Machine-learning estimates, not calculations

ScSe(100) on a ZrB12(100) substrate
functional: ML-estimated r2SCAN+rVV10
interface separation energy: 2.4 J/m²

Fm-3m CaTe(100) on Pnnm CaBr2(100)
functional: ML-estimated r2SCAN+rVV10
interface separation energy: 0.5 J/m²

P4/mmm BaNb7O9(001) on P63/mmc Ru(0001)
functional: ML-estimated r2SCAN+rVV10
interface separation energy: 1.8 J/m²

P212121 GeF2(011) on F-43m InAs(110)
functional: ML-estimated r2SCAN+rVV10
interface separation energy: 0.3 J/m²

Sb(0001) on a Bi2O2Se(101) substrate
functional: ML-estimated r2SCAN+rVV10
remark: this method failed a lab check: work of separation
interface separation energy: 0.3 J/m²

YAg(110) on a BaSnO3(100) substrate
functional: ML-estimated r2SCAN+rVV10
remark: this method failed a lab check: work of separation
interface separation energy: 3.4 J/m²

film of V(110) on aluminium diboride-type YB2(10−11)
functional: ML-estimated r2SCAN+rVV10
remark: this method has passed no lab check, and failed one on pairs that react
work of interfacial separation per unit area: 3.7 J/m²

CoGa3(001) on a ScSb(100) substrate
functional: ML-estimated r2SCAN+rVV10
interface separation energy: 1.7 J/m²

CsCl(100) on an ilmenite-type CaSnO3(10-14) substrate
functional: ML-estimated r2SCAN+rVV10
interface separation energy: 0.6 J/m²

Ta(110) on NbC(001) (rock salt structure)
functional: ML-estimated r2SCAN+rVV10
remark: this method has passed no lab check, and failed one on pairs that react
work of interfacial separation per unit area: 3.9 J/m²

Pm-3m TiRe(110) on Fm-3m CaO(100)
functional: ML-estimated r2SCAN+rVV10
remark: this method failed a lab check: work of separation
interface separation energy: 1.3 J/m²

Pmmn TaNi3(001) on C2/c LaNbO4(110)
functional: ML-estimated r2SCAN+rVV10
remark: this method failed a lab check: work of separation
interface separation energy: 1.2 J/m²